compound	symmetry	case	functional	remark	result
CsCd5Ag7Se4S5	Pc	-	ML-r²SCAN+rVV10	without LO-TO splitting	highest Γ-point phonon frequency 299 1/cm
Ca$_{5}$Al$_{3}$GaGeP$_{6}$	#3	-	ML-r2SCAN	-	estimated electronic band gap 0.97 eV
CaHI(001)/Ba$_{2}$CaWO$_{6}$(112)	-	-	ML-r²SCAN+rVV10 with HSE06 band edges	-	VBO (CaHI − Ba$_{2}$CaWO$_{6}$) 0.81 eV
CaY$_{2}$Co	#12	(001) surface	ML-LDA	-	workfunction 2.97 eV
LiGaGeO$_{4}$	#82	neutral O vacancy, O-rich	ML-HSE06	-	formation energy E$_{f}$ 4.00 eV
NiAl(110) on BaWO4(101) (scheelite structure)	-	-	ML-r²SCAN+rVV10 with HSE06 band edges	-	E$_{c}$ − E$_{F}$ at the interface 2.23 eV
Rh$_{2}$P/diamond(111) interface	-	-	ML-r²SCAN with HSE06 band edges	this method failed a lab check	E$_{c}$ − E$_{F}$ at the interface 4.31 eV
La$_{7}$Rh$_{2}$Ge$_{2}$	#44	-	ML-r2SCAN	-	plasma frequency ω$_{p}$ 1.55 eV
Ta$_{4}$SiB	#7	-	ML-r2SCAN	-	estimated electronic band gap 0.00 eV
RuAl(110)/1L-PdSe$_{2}$	-	-	ML-r²SCAN+rVV10	-	rigid work of separation 3.59 J m-2
RhTe$_{2}$/1L-MoSSe (Se side down)	-	-	ML-r²SCAN+rVV10	-	rigid work of separation 0.32 J m-2
Te4O12	P-421c	-	ML-r²SCAN+D4	-	estimated electronic band gap 1.50 eV
Zn$_{0.875}$Mg$_{0.125}$Se$_{0.9375}$Te$_{0.0625}$/In$_{0.75}$Al$_{0.25}$P heterostructure, (110) orientation, at the in-plane lattice constant of Si$_{0.5}$Ge$_{0.5}$	-	-	ML-HSE06+SOC	this method failed a lab check	CBO (In$_{0.75}$Al$_{0.25}$P − Zn$_{0.875}$Mg$_{0.125}$Se$_{0.9375}$Te$_{0.0625}$) -0.06 eV
Ba$_{4}$CePu$_{3}$S$_{12}$	#229	-	ML-r2SCAN	-	estimated electronic band gap 0.52 eV
BaTe3	P-421m	Br on Te's site	ML-r²SCAN+rVV10 with HSE06 band edges	further charges may be stable	(0/+) thermodynamic transition level above the valence band edge 0.90 eV
Hf/3C-SiC(110) interface	-	-	ML-r2SCAN	-	interfacial energy per unit area (γ$_{int}$) 0.55 J m-2
Bi(0001)/BaHI(001) interface	-	-	ML-r²SCAN+rVV10 with HSE06 band edges	this method failed a lab check	E$_{c}$ − E$_{F}$ at the interface 1.52 eV
ZnFe$_{2}$O$_{4}$(100)/WSe$_{2}$(0001)	-	-	ML-r²SCAN+rVV10 with HSE06 band edges	-	VBO (ZnFe$_{2}$O$_{4}$ − WSe$_{2}$) -1.94 eV
CaSb$_{2}$O$_{6}$(10$\bar{1}$2) grown on tetragonal ZrO$_{2}$(001)	-	-	ML-r²SCAN+rVV10	this method failed a lab check	interface separation energy 1.42 J m-2
In4P3As	P-43m	(311) surface	ML-r²SCAN+rVV10	-	surface energy 0.97 J m-2
copper zinc tin sulfide	#121	neutral Zn vacancy, Zn-rich	ML-r2SCAN	-	formation energy E$_{f}$ 2.14 eV
Cu(111)/Zn$_{2}$SiO$_{4}$(11$\bar{2}$0) interface	-	-	ML-r²SCAN+rVV10 with HSE06 band edges	this method failed a lab check	E$_{c}$ − E$_{F}$ at the interface 1.87 eV
amorphous gallium indium tin oxide (In/(Ga+In+Sn) = 0.36, Sn/(Ga+In+Sn) = 0.24)	-	-	ML-r²SCAN+rVV10	a learned potential made the glass	density ρ 6.26 g/cm^3
N$_{2}$H$_{6}$NaO$_{3}$PSe	#14	-	ML-r²SCAN+rVV10	-	average electron effective mass 0.56 m_0